Surrogate-model predictions

cubic DyH₂(111)/monoclinic Ir₄Si₅(101̄) stack / estimated r2SCAN+rVV10 / work of separation: 2.51 J/m²
Pm-3m MgPd(110) on Fm-3m Cu(111) / estimated r2SCAN+rVV10 / work of separation: 2.89 J/m²
D022 NbGa₃(001)/cubic InAs(100) stack / estimated r2SCAN+rVV10 (remark: this method failed a lab check: work of separation) / work of separation: 2.13 J/m²
orthorhombic CaCl₂(010)/pyrite-type PtAs₂(110) stack / estimated r2SCAN+rVV10 / work of separation: 0.69 J/m²
Cmcm ZrTe5(010) on I222 Ag2BaSnS4(010) / estimated r2SCAN+rVV10 (remark: this method failed a lab check: work of separation) / work of separation: 0.25 J/m²
Os(0001) on W2C(111) (ζ-Fe2N structure) / estimated r2SCAN+rVV10 (remark: this method has passed no lab check, and failed one on pairs that react) / work of separation: 4.4 J/m²
Pm-3m LaMg(100) on R-3m KErTe2(10-11) / estimated r2SCAN+rVV10 (remark: this method failed a lab check: work of separation) / work of separation: 0.91 J/m²
Pm-3m YAg(100) on Pnma SrRuO3(010) / estimated r2SCAN+rVV10 / work of separation: 5.37 J/m²
tetragonal CuAl₂(101)/CsCl-type PrCd(100) stack / estimated r2SCAN+rVV10 / work of separation: 2.52 J/m²
tetragonal NbAs(101)/cubic CoSi(111) stack / estimated r2SCAN+rVV10 / work of separation: 3.29 J/m²
hexagonal Ru(0001)/orthorhombic ZrSi(001) stack / estimated r2SCAN+rVV10 / work of separation: 4.15 J/m²
interface between Os(0001) and Ti-terminated CaTiO₃(010) (orthorhombic perovskite type) / estimated r2SCAN+rVV10 (remark: this method failed a lab check: a work of adhesion's change between two substrates) / work of separation: 1.67 J/m²